According to ML-DFT (r2SCAN), the (105) surface of SrGe2 (I41/amd) has an electron work function of 3.37 eV.
According to ML-DFT (r2SCAN), Ba3CaSb2O6 (P-3m1) has an E_form of -2.44 eV/atom.